Surrogate-model predictions

monoclinic HfO2 [P21/c], Ba on Hf's site next to interstitial Cr by estimated HSE06 hybrid DFT → pairing energy (Ba_Hf′′ + Cr_i′ -> (Ba_Hf-Cr_i)′′′, > 0 is attractive) -0.03 eV